Estimates, from a fitted model

Table. ML-estimated mean atomic volume [Å³].
PdCu2: 12.80
AuSb: 23.3
NaAs4IO6 (P6/mmm): 17.50
Na2Ca3(PO4)2(OH)2 (C2/m): 11.65
lithium manganese hydride Li2MnH6: 8.04
DyAs$_2$Ag: 20.2
Mn2N3O8Tl: 13.40
CsGdTe2: 39.6
CsLiSe: 29.4
SrCuZrF: 20.7
CuH2Pb2Cl2BrO2: 18.46
Zn22Y (Fd-3m): 15.56
Sr$_2$P$_3$Al: 24.9
Y$_2$Fe$_{0.2}$Mn$_{0.8}$Al$_4$Ge$_2$: 18.63
CdGa$_4$O$_7$: 12.83
Ho2NiO4 (C2/m): 11.93
In$_2$H$_{16}$Li$_6$Se$_5$N$_2$: 13.84
Y$_4$CrGa$_{12}$: 18.57
TeSbO: 22.8
BaCa$_2$Mg$_2$: 37.8
SrCrBO$_4$: 11.50
K$_2$PbSe$_3$: 32.5
C$_{12}$H$_{14}$CoI$_4$O$_5$: 13.76
Cs$_2$LiNdTm$_2$O$_6$ (Pbcm, no. 57): 17.16